Machine-learning estimates, not calculations

Crystal & Method & Remark & Result \\
\hline
Fm-3m Rh(111) on I41/amd YSi2(001) & surrogate r2SCAN+rVV10 & - & separation work 4.4 J m-2 \\
Co(10-11) (P6$_{3}$/mmc) grown on Ta(111) (Im-3m) & surrogate r2SCAN+rVV10 & - & separation work 4.4 J m-2 \\
Mn$_{2}$Au(001) (I4/mmm) grown on ZrSi$_{2}$(001) (Cmcm) & surrogate r2SCAN+rVV10 & - & separation work 2.9 J m-2 \\
Al(110) (Fm-3m) grown on BaSnO$_{3}$(100) (Pm-3m) & surrogate r2SCAN+rVV10 & this method failed a lab check: work of separation & separation work 2 J m-2 \\
Nb$_{3}$Al$_{2}$C(100) (P4$_{1}$32) grown on TiC(100) (Fm-3m) & surrogate r2SCAN+rVV10 & - & separation work 3.4 J m-2 \\
Nb$_{3}$Al$_{2}$C(100) (P4$_{1}$32) grown on W(100) (Im-3m) & surrogate r2SCAN+rVV10 & - & separation work 6.1 J m-2 \\
P4/mmm MnIr(110) on P-4m2 AlGaAs2(100) [zincblende (110)] & surrogate r2SCAN+rVV10 & this method failed a lab check: work of separation & separation work 2.6 J m-2 \\
Ir(110) (Fm-3m) grown on NaCl(110) (Fm-3m) & surrogate r2SCAN+rVV10 & this method failed a lab check: work of separation & separation work 0.9 J m-2 \\
Ta$_{2}$Te$_{3}$(20-1) (C2/m) grown on ZrO$_{2}$(100) (Pca2$_{1}$) & surrogate r2SCAN+rVV10 & this method failed a lab check: work of separation & separation work 0.3 J m-2 \\
LaNi$_{2}$(110) (Fd-3m) grown on V$_{2}$AlC(0001) (P6$_{3}$/mmc) & surrogate r2SCAN+rVV10 & - & separation work 3.8 J m-2 \\
CuAl(001) (C2/m) grown on Bi$_{2}$Se$_{3}$(0001) (R-3m) & surrogate r2SCAN+rVV10 & this method failed a lab check: work of separation & separation work 0.9 J m-2 \\
PbTiO$_{3}$(100) (P4mm) grown on TiPtGe(110) (F-43m) & surrogate r2SCAN+rVV10 & - & separation work 1.9 J m-2 \\
P63/mmc Cr2AlC(0001) on Cmcm Y3Ge4(001) & surrogate r2SCAN+rVV10 & - & separation work 3.3 J m-2 \\
Fe(110)/Ca-ended orthorhombic perovskite-type CaTiO$_{3}$(010) interface & surrogate r2SCAN+rVV10 & this method failed a lab check: a work of adhesion's change between two substrates & ideal work of separation (W$_{sep}$) 1.4 J m-2 \\
Fm-3m ThN(100) on I4/mcm Ta2B(001) & surrogate r2SCAN+rVV10 & - & separation work 2.8 J m-2 \\
Pnma Ni2Ge(001) on Pbca HfO2(010) & surrogate r2SCAN+rVV10 & this method failed a lab check: work of separation & separation work 1.4 J m-2 \\
HfIr$_{3}$(111) (Pm-3m) grown on TiSi$_{2}$(010) (Fddd) & surrogate r2SCAN+rVV10 & - & separation work 4.7 J m-2 \\
LiAlSi(100) (F-43m) grown on InN(11-20) (P6$_{3}$mc) & surrogate r2SCAN+rVV10 & - & separation work 2.9 J m-2 \\
ScPd$_{3}$(100) (Pm-3m) grown on BaHBr(001) (P4/nmm) & surrogate r2SCAN+rVV10 & this method failed a lab check: work of separation & separation work 0.7 J m-2 \\
rhombohedral BaSnF6(10-10)/cubic NaH(100) interface & surrogate r2SCAN+rVV10 & - & separation work 0.4 J m-2 \\
MoO$_{2}$(001) (P4$_{2}$/mnm) grown on Rb$_{2}$TeCl$_{6}$(100) (Fm-3m) & surrogate r2SCAN+rVV10 & this method failed a lab check: work of separation & separation work 0.5 J m-2 \\
ThNi$_{2}$(10-10) (P6/mmm) grown on AgI(110) (F-43m) & surrogate r2SCAN+rVV10 & this method failed a lab check: work of separation & separation work 1.7 J m-2 \\
V(110)/CrB-type VB(101) interface & surrogate r2SCAN+rVV10 & this method has passed no lab check, and failed one on pairs that react & ideal work of separation (W$_{sep}$) 5.3 J m-2 \\
NbN(10-12) (P-6m2) grown on ScAl$_{3}$(110) (Pm-3m) & surrogate r2SCAN+rVV10 & - & separation work 3.4 J m-2 \\
Pt(110) (Fm-3m) grown on LaRh$_{2}$(111) (Fd-3m) & surrogate r2SCAN+rVV10 & - & separation work 3.9 J m-2 \\
LiBr(100) (Fm-3m) grown on CaO(100) (Fm-3m) & surrogate r2SCAN+rVV10 & - & separation work 0.4 J m-2 \\
Co(111) (Fm-3m) grown on CaCl$_{2}$(110) (Pnnm) & surrogate r2SCAN+rVV10 & this method failed a lab check: work of separation & separation work 0.6 J m-2 \\
Cc Cu2SnS3(010) on Pa-3 SrN2O6(110) & surrogate r2SCAN+rVV10 & - & separation work 0.4 J m-2 \\
P-3m1 SnS2(0001) on P-3m1 Mg3Nb6O11(10-10) & surrogate r2SCAN+rVV10 & - & separation work 1.1 J m-2 \\
Bi$_{2}$TeO$_{6}$(010) (Cmce) grown on Bi$_{2}$SiO$_{5}$(110) (Cmc2$_{1}$) & surrogate r2SCAN+rVV10 & - & separation work 0.7 J m-2 \\
NaTmS$_{2}$(10-14) (R-3m) grown on Rb$_{2}$Se(110) (Fm-3m) & surrogate r2SCAN+rVV10 & - & separation work 0.4 J m-2 \\
TiO(20-1) (C2/m) grown on RbCl(100) (Fm-3m) & surrogate r2SCAN+rVV10 & this method failed a lab check: work of separation & separation work 0.5 J m-2 \\